At the ML-DFT-HSE06 level, SrCaCl2F2 (P4/nmm) shows an optical dielectric constant of 2.7.